Zn$_2$CdTe$_3$ (Cc) | ML-r²SCAN+rVV10, without spin-orbit coupling, over all directions | m$_e$* 0.112 m0
PdTl$_2$Na$_2$F$_{12}$ (Cmc2$_1$) | ML-r²SCAN+rVV10 | m$_e$* 1.82 m0
Mg$_5$BaAs$_4$ (P$\bar{3}$m1) | ML-r²SCAN+rVV10 | m$_e$* 0.44 m0
MnZnCa$_{14}$O$_{16}$ (Pmmm) | ML-r²SCAN+U | m$_e$* 0.48 m0
ZnC4N2H4I2 (P21/m) | ML-r²SCAN+rVV10 | m$_e$* 4.2 m0
Pd$_2$Fe$_2$Cl$_3$F$_9$ (R$\bar{3}$) | ML-r²SCAN+U | m$_e$* 2.8 m0
Rb2BiNpO6 (Fm-3m) | ML-r²SCAN | m$_e$* 19.3 m0
Mn$_4$ZnP$_6$RuO$_{25}$ (Imma) | ML-r²SCAN+U | m$_e$* 2.28 m0
KMnC$_3$N$_3$ (P2$_1$/c) | ML-r²SCAN | m$_e$* 1.73 m0
Pa$_2$H$_{18}$As$_8$O$_8$P$_2$ (I$\bar{4}$2m) | ML-r²SCAN+rVV10 | m$_e$* 9.7 m0
Rb2AgInBr6 (P21/c) | ML-r²SCAN+rVV10 | m$_e$* 0.33 m0
Si$_3$C$_2$S$_2$ (P4$_2$/nmc) | ML-r²SCAN | m$_e$* 0.39 m0
FrTl(SeS4)2 (R-3) | ML-r²SCAN | m$_e$* 0.75 m0
CoCdBr$_4$ (I4$_1$/amd) | ML-r²SCAN+U+rVV10 | m$_e$* 7.5 m0
Rb13Fe17O32 (P1) | ML-r²SCAN+U | m$_e$* 13.5 m0
Ba8Ga3Ge3As2P3 (R3) | ML-r²SCAN+rVV10 | m$_e$* 0.81 m0